Throughout this document, values are a machine-learned model's estimates of what the named functional would produce, not calculations or measurements. Some random noise has been added.

Our ML-r²SCAN estimate of the best-site segregation energy (interface minus semiconductor interior) for the ScGe/Ge(111) interface with the hydrogen interstitial (remark: an idealized interface) is -1.4 eV.
The predicted best-site segregation energy for a single nitrogen atom replacing Ge placed at the NbB-on-Ge(111) interface (remark: an idealized interface), using ML-r²SCAN, is -2.9 eV.
Checked the ML-r²SCAN interface segregation energy (referenced to the dopant inside the semiconductor, negative if the best interface site attracts it) for gallium on the Si sublattice at the Si(110) face beneath a layer of LaSn3 (remark: an idealized interface) and got about -1.1 eV.
The ML-r²SCAN functional places the best-site segregation energy for tantalum at an interstitial site at the interface of Yb (fcc) on SiGe(110) (remark: an idealized interface) at -2.21 eV.
In ML-r²SCAN, the best-site segregation energy associated with the Mn_i defect at the plane of contact between LaSi2 (ThSi2 type) and SiGe(100) (remark: an idealized interface) is about -1.7 eV.
